Calculated results with some random noise added

At the approximate HSE06 level, one N atom in place of a host C atom immediately neighbouring a single C vacancy in 3C-SiC [F-43m] shows a +1/0 charge-state transition energy above the VBM of 1.62 eV.
According to approximate HSE06, the Nb_Zr-Si_Zr pair in monoclinic ZrO2 [P21/c] has a 0/-1 charge-state transition energy above the VBM of 4.49 eV.
At the approximate HSE06 level, substitutional Sb on the Si site next to Ni at an interstitial site in diamond cubic Si [Fd-3m] shows a binding energy (positive if they attract) (Fermi level at the conduction band's bottom) of -0.08 eV.
At the approximate HSE06 level, a complex of one S atom in place of a host O atom and a single W atom replacing Hf at nearest-neighbour separation in m-HfO2 (remark: a level of S_O–W_Hf may be missing) shows a fixed-charge binding energy (q = +2) of 0.36 eV.
According to approximate HSE06, C occupying one N site and the In_Ga substitutional defect side by side in wurtzite GaN [P63mc] has a binding energy with pair and constituents neutral of -0.26 eV.
At the approximate HSE06 level, the Ge_Al-O_i pair in α-Al2O3 shows a complex binding energy, Ge_Al(+1) + O_i(0) → Ge_Al–O_i(+1) of -0.4 eV.